Estimated by a model fitted to DFT

compound & space group & case & theory & remark & result \\
\hline
alpha-quartz SiO2 & P3221 & C_i-Li_i pair & ML-predicted HSE06 & - & binding energy (attraction positive) for C_i(0) + Li_i(+1) → C_i–Li_i(+1) 0.49 eV \\
4H-SiC & - & one O atom in place of a host Si atom adjacent to substitutional Zn on the C site & ML-predicted HSE06 & - & E_B (neutral) 3.95 eV \\
β-Ga2O3 & - & S on O's site next to interstitial K & estimated HSE06 & - & energy gain upon S_O(+2) + K_i(+1) → S_O–K_i(+3) -0.51 eV \\
wurtzite BeO & P63mc & first-neighbour pair formed by Na substituting for Be and Ni at an interstitial site & surrogate HSE06 & - & binding energy (attraction positive) for Na_Be(-1) + Ni_i(+2) → Na_Be–Ni_i(+1) 2.09 eV \\
ZnTe & F-43m & complex of N substituting for Te and a Mn atom at an interstitial site & estimated HSE06 & - & binding energy of the pair in charge state +1 1.32 eV \\
MoS2 & P63/mmc & +2 state of interstitially diffusing Ni, bulk 2H & ML-r2SCAN & - & migration enthalpy 0.98 eV \\
Si2N2O & Cmc21 & interstitial Mn diffusion, orthorhombic, charge +2 & estimated r2SCAN & - & migration barrier 0.39 eV \\
cubic Y2O3 & Ia-3 & vacant Y site and substitutional Ba on the Y site side by side & ML-HSE06 & - & binding energy for Ba_Y(-1) + v_Y(-1) → Ba_Y–v_Y(-2) 0.71 eV \\
c-In2O3 & - & nearest-neighbour pair of the I_O substitutional defect and the W-on-In substitution & ML-HSE06 & shallow levels aren't counted & (+3/+2) level measured from the valence band maximum 2.25 eV \\
cuprite Cu2O & - & Cr_int in charge state +3 & ML-predicted r2SCAN & - & migration enthalpy 0.83 eV \\
alpha-SnO & P4/nmm & C on O's site next to Hf on Sn's site & estimated HSE06 & - & binding energy (Fermi level at the conduction band's bottom) 0.03 eV \\
GaN & P63mc & diffusing As interstitials with charge +1, wurtzite & ML-r2SCAN & - & diffusion barrier 0.96 eV \\